{"formula": "cubic VBi2SbPt2", "sg": "#216", "xc": "ML-r²SCAN+rVV10", "lowest plasmon [eV]": 16}
{"formula": "Pd5Cu5Au2", "sg": "C2/m", "xc": "ML-r2SCAN", "lowest plasmon [eV]": 18}
{"formula": "hexagonal MnY2P3", "sg": "#187", "xc": "ML-r2SCAN", "lowest plasmon [eV]": 17}
{"formula": "monoclinic Ni3CaP2", "sg": "#12", "xc": "ML-r2SCAN", "lowest plasmon [eV]": 18}
{"formula": "cubic Sn4Au4Ca3", "sg": "#217", "xc": "ML-r2SCAN", "lowest plasmon [eV]": 11}
{"formula": "orthorhombic Zn6Au6Y", "sg": "#71", "xc": "ML-r2SCAN", "lowest plasmon [eV]": 11}
{"formula": "ScZr2NbCu2", "sg": "P4mm", "xc": "ML-r2SCAN", "lowest plasmon [eV]": 15}
{"formula": "orthorhombic Pd3Ag8CuY12", "sg": "#38", "xc": "ML-r2SCAN", "lowest plasmon [eV]": 12}
{"formula": "IrCuZnGa", "sg": "P4mm", "xc": "ML-r2SCAN", "lowest plasmon [eV]": 17}
{"formula": "hexagonal SnNi5La", "sg": "#194", "xc": "ML-r2SCAN", "lowest plasmon [eV]": 13}
{"formula": "tetragonal InZn8La2", "sg": "#123", "xc": "ML-r2SCAN", "lowest plasmon [eV]": 12}
{"formula": "MgGa6NiGe2", "sg": "Pmc21", "xc": "ML-r2SCAN", "lowest plasmon [eV]": 15}
{"formula": "TiW4Si3", "sg": "I4/mcm", "xc": "ML-r2SCAN", "lowest plasmon [eV]": 23}
{"formula": "orthorhombic AlIrZr3", "sg": "#63", "xc": "ML-r2SCAN", "lowest plasmon [eV]": 16}
{"formula": "tetragonal Zn4Al18Ba3P2", "sg": "#123", "xc": "ML-r2SCAN", "lowest plasmon [eV]": 13}
{"formula": "hexagonal IrV3Nb2", "sg": "#194", "xc": "ML-r2SCAN", "lowest plasmon [eV]": 11}
{"formula": "monoclinic Ru2Ga2Zn3Mg10La", "sg": "#6", "xc": "ML-r2SCAN", "lowest plasmon [eV]": 13}
{"formula": "HfTaRh", "sg": "Ima2", "xc": "ML-r2SCAN", "lowest plasmon [eV]": 17}
{"formula": "rhombohedral Zr2N", "sg": "#166", "xc": "ML-r2SCAN", "lowest plasmon [eV]": 15}
{"formula": "NiCu3Rh2", "sg": "I4mm", "xc": "ML-r2SCAN", "lowest plasmon [eV]": 12}
{"formula": "monoclinic Sn2Pd2Ca", "sg": "#12", "xc": "ML-r2SCAN", "lowest plasmon [eV]": 12}
{"formula": "cubic PdHf3O", "sg": "#221", "xc": "ML-r2SCAN", "lowest plasmon [eV]": 12}
{"formula": "tetragonal Ni4LaBa3", "sg": "#123", "xc": "ML-r2SCAN", "lowest plasmon [eV]": 8}
{"formula": "hexagonal PtHf2As2", "sg": "#194", "xc": "ML-r2SCAN", "lowest plasmon [eV]": 19}
{"formula": "tetragonal Rh2HfSc", "sg": "#123", "xc": "ML-r2SCAN", "lowest plasmon [eV]": 12}
{"formula": "Mg2Ag15Ga2", "sg": "R-3m", "xc": "ML-r2SCAN", "lowest plasmon [eV]": 8}
{"formula": "BaHf2Sb2PdAu8", "sg": "Pnma", "xc": "ML-r2SCAN", "lowest plasmon [eV]": 11}
{"formula": "tetragonal GaInCa2Ba", "sg": "#107", "xc": "ML-r2SCAN", "lowest plasmon [eV]": 10}
{"formula": "tetragonal Pd4YCa5", "sg": "#123", "xc": "ML-r2SCAN", "lowest plasmon [eV]": 10}
{"formula": "monoclinic Tm4TeSe2La", "sg": "#10", "xc": "ML-r2SCAN", "lowest plasmon [eV]": 15}
{"formula": "tetragonal Cu4IrZr5", "sg": "#123", "xc": "ML-r2SCAN", "lowest plasmon [eV]": 14}
{"formula": "orthorhombic Sn2Zr", "sg": "#58", "xc": "ML-r2SCAN", "lowest plasmon [eV]": 15}